Learned estimates of DFT results for real and hypothetical materials (not simulated directly):

PdCuMgLa in F-43m | ML-DFT-r2SCAN | absorption of a small sphere in water (400 to 700 nm): 27.2 μm²/μm³
PdSn3InZn5Y5 in P1 | ML-DFT-r2SCAN | absorption of a small sphere in water (400 to 700 nm): 13.3 μm²/μm³